amorphous C49H51 at 2.340 g/cm³ | ML-r²SCAN+rVV10 (remark: a learned potential made the glass) | formation energy E_f 0.19 eV per atom